# Values estimated by a neural network for real and hypothetical materials (not simulated directly)

formula	symmetry	case	functional	remark	result
LaVO4	P4/nbm	-	ML-r2SCAN meta-GGA	-	hole effective mass m_p* 2.93 m_e
tetragonal Ga4Zn3BeTeP10	I-4, #82	-	ML-r2SCAN meta-GGA	-	r2SCAN-calculated ε_inf 9.8
monoclinic VSI	C2/m, #12	(40-1) slab	ML-r²SCAN+rVV10	-	surface energy per unit area 0.21 J m-2
monoclinic C11H8N4	P21/m, #11	(10-1) slab, from the bulk band edges	ML-HSE06 hybrid DFT	-	ionisation energy 6.04 eV
a-AlGaON (24.9 at.% Al, 18.8 at.% Ga, 37.7 at.% O and 18.6 at.% N)	-	-	ML-r2SCAN meta-GGA	a learned potential made the glass	estimated bandgap energy with band tails included 2.68 eV
monoclinic Cd4CaS5	P21, #4	point defect Li_{Cd}	ML-r²SCAN with HSE06 band edges	further charges may be stable	acceptor ionization energy (0/1-) 0.54 eV
arsenic in copper at 500 K	-	-	ML-r2SCAN meta-GGA	-	free energy change per solute atom on segregation from the bulk to grain boundaries -0.62 eV
orthorhombic Zn2NiLa	Cmcm, #63	-	ML-r2SCAN meta-GGA	-	estimated E_g 0.00 eV
SrZrO3/CaZr0.75Hf0.25O3 heterojunction on a (001) CaTiO3 substrate	-	-	an ML model of a dielectric-dependent hybrid + SOC	this method failed a lab check	conduction band step from the first layer to the second layer 0.47 eV
cubic Pt7Mn	Fm-3m, #225	-	ML-r2SCAN meta-GGA	-	estimated E_g 0.00 eV
Y0.5Ta0.5O1.45N0.36 on top of GaN	-	-	ML-r²SCAN with hybrid band edges	a learned potential made the glass; this method failed a lab check	ΔE_c (insulator minus the semiconductor) 1.11 eV
rhombohedral Ti7N6	R-3, #148	-	ML-GGA-PBEsol	-	shear modulus 167 GPa